Short answer: ML-estimated volume per atom of Zn0.3Ga0.52P0.7S0.48 is 19.55 Å³ per atom. Short answer: ML-estimated volume per atom of O₇Pr₂Re₂ is 12.06 Å³ per atom. Short answer: ML-estimated volume per atom of K2La2V3O10 is 12.81 Å³ per atom. Short answer: ML-estimated volume per atom of Ce₃TaO₆.₃Se₀.₇ is 15.05 Å³ per atom. Short answer: ML-estimated volume per atom of Li3TlS2 is 19.01 Å³ per atom.